At the ML-r2SCAN level, La2Pt3CuP4 (P-4m2) shows a ρλ of 25.9 ×10⁻¹⁶ Ω m².

At the ML-r²SCAN+rVV10 level, La2Te7PdRh3 (Fm-3m) shows an Im ε_inter at ħω = 0.75 eV of 21.7.

According to ML-r²SCAN+rVV10 and r²SCAN, Ge₇H₅KO₅S (P1̄) has an αe of 2.74.

According to ML-r2SCAN, PdRuS2O2 (P21/c) (at 300 K) has an upper cut-off frequency enclosing 50% of the integrated spectral thermal conductivity κ(ω) of 66.5 cm-1.

According to ML-r2SCAN, W₆C₂PSe₃ (C2/m) has a reflectivity for light of wavelength 550 nm of 48.9 %.

At the ML-r2SCAN level, S₄WPd₃ (I4/mcm) shows a resistivity–mean free path product along the worst axis of 78 ×10⁻¹⁶ Ω m².

According to ML-r²SCAN+U, Co₃O₂F₄ (C2) has a paramagnetic Curie–Weiss temperature of -494 K.

At the ML-r2SCAN level, CrPd₂Zn (P4/mmm) shows a real part of the relative permittivity at 633 nm of -4.2.

According to ML-r2SCAN, BaLa2Au2 (P4/mbm) (remark: probably metallic, and in good metals electrons carry most of the heat) has a κL,min of 0.265 W/(m·K).

According to ML-r²SCAN+U, VZn₂O₇ (Fdd2) has an estimated derivative of the smallest direct gap with respect to ln V of 0.44 eV.

According to ML-DD-r²SCANH with spin-orbit coupling, PbCa6Se7 (Pc) has an Eg^dir − Eg (DD-r2SCANH) of 0.080 eV.

According to ML-r²SCAN+rVV10 shifted to the HSE06 gap, C₆H₆P₂O₄ (Pc) has a direct optical absorption onset E_onset at 10 μm⁻¹ of 5.50 eV.

According to ML-r2SCAN, Ti₃MnSi₈Mo₄ (Pmma) has a reflectivity for light of wavelength 550 nm of 49.7 %.

At the ML-r²SCAN+rVV10 level, BaPr₃Cu₄ (Pmmm) shows a ρλ along the most favorable axis of 12.0 ×10⁻¹⁶ Ω m².

According to ML-r2SCAN, Ti₂FeLi₉ (P4/mmm) has a ρλ along the most favorable axis of 24.5 ×10⁻¹⁶ Ω m².

According to ML-r2SCAN, MgIrCuAl (F4̄3m) has an rms electron group velocity at EF of 8.9 ×10⁵ m/s.